Estimated by a model fitted to DFT

Formula & Symmetry & Case & Functional & Remark & Result \\
\hline
cubic O3Y2 & - & Sc at the Y position next to a Cl interstitial & ML-predicted HSE06 & shallow levels aren't counted & ε(+/0) − E_v 2.13 eV \\
TaN & P-6m2 & In migration by the vacancy mechanism, WC-type, on N's site, paired with a vacancy of N & surrogate r²SCAN & - & migration barrier 5.43 eV \\
α-Al2O3 & - & Li at the Al position next to Sc at the Al position & surrogate HSE06 & shallow levels aren't counted & ε(+/0) − E_v 0.73 eV \\
wurtzite AlN & - & I at the N position next to Ti at the Al position & ML-HSE06 & shallow levels aren't counted & E_c − ε(+/0) 0.82 eV \\
zinc-blende GaAs & F-43m & As on Ga's site next to interstitial F & ML-predicted HSE06 & shallow levels aren't counted & E_c − ε(+/0) 0.47 eV \\
bixbyite In2O3 & Ia-3, no. 206 & Hf_{i} diffusion, 2+ charge state & estimated r²SCAN & - & migration barrier 1.9 eV \\
HfZrO4 & Pc & Fe on Zr's site next to Ge on Hf's site, an ordered alloy & ML-estimated HSE06 & - & pair binding energy (neutral defects, isolated defects minus complex) 0.21 eV \\
monoclinic HfO2 & P21/c & I on O's site next to S on O's site & ML-predicted HSE06 & shallow levels aren't counted & ε(3+/+) − E_v 2.06 eV \\
rutile O2Ti & - & La at the Ti position next to a F interstitial & ML-estimated HSE06 & - & pair binding energy (La_{Ti}^{0} + F_{i}^{+} → (La_{Ti}-F_{i})^{+}, isolated defects minus complex) 0.92 eV \\
diamond (C) & - & Ge on a lattice site next to Re on a lattice site & ML-HSE06 & - & pair binding energy (neutral defects, isolated defects minus complex) -0.38 eV \\
cubic GaP & - & Cu at the Ga position next to an O interstitial & estimated HSE06 & shallow levels aren't counted & ε(−/2−) − E_v 0.92 eV \\
HfSiO4 & I41/amd & Na on Si's site next to Sn on Si's site & ML-HSE06 & shallow levels aren't counted & ε(2+/+) − E_v 0.34 eV \\
rock salt MgO & Fm-3m, no. 225 & Y–vacancy pair moving on the Mg sublattice, 1- charge state & ML-predicted r²SCAN & - & migration barrier 2.8 eV \\
wurtzite ZnO & P63mc & Br on O's site next to Ge on Zn's site & ML-HSE06 & shallow levels aren't counted & ε(3+/+) − E_v 1.73 eV \\
Si3N4 & P63/m & I migration by the vacancy mechanism, β-phase, on N's site, paired with a vacancy of N, charge -1 & surrogate r²SCAN & - & migration barrier 5 eV \\
zinc blende Si0.5Ge0.5 & F-43m, no. 216 & Ag at the Si position next to Be at the Si position, ordered alloy & ML-HSE06 & - & pair binding energy (Ag_{Si}^{-} + Be_{Si}^{2-} → (Ag_{Si}-Be_{Si})^{3-}, isolated defects minus complex) -0.29 eV \\
β-Ga2O3 & C2/m, no. 12 & Cu at the Ga position next to Li at the Ga position & ML-predicted HSE06 & - & pair binding energy (Fermi energy at mid-gap, isolated defects minus complex) 0.05 eV \\
SnO2 & P42/mnm & C migration by the interstitial mechanism, rutile, charge -2 & ML-r²SCAN & - & migration barrier 1.49 eV \\
quartz (O2Si) & P3_221, no. 154 & B at the Si position next to Nb at the Si position & estimated HSE06 & - & pair binding energy (B_{Si}^{-} + Nb_{Si}^{-} → (B_{Si}-Nb_{Si})^{2-}, isolated defects minus complex) -0.49 eV \\
zinc blende BN & F-43m, no. 216 & Pd_{i} diffusion, 2+ charge state & ML-r²SCAN & - & migration barrier 2.21 eV \\
diamond cubic Si & Fd-3m & Al on Si's site next to Zn on Si's site & ML-predicted HSE06 & - & pair binding energy (neutral defects, isolated defects minus complex) 1.17 eV \\
YOF & R-3m & Sr migration by the vacancy mechanism, rhombohedral, on Y's site, paired with a vacancy of Y, charge -4 & ML-estimated r²SCAN & - & migration barrier 2.93 eV \\
2H-MoS2 & - & C at the S position next to Na at the Mo position & ML-predicted HSE06 & shallow levels aren't counted & ε(0/−) − E_v 0.52 eV \\
wurtzite GaN & - & N vacancy defect next to a Ni interstitial & ML-predicted HSE06 & - & pair binding energy (Vac_{N}^{+} + Ni_{i}^{0} → (Vac_{N}-Ni_{i})^{+}, isolated defects minus complex) 0.97 eV \\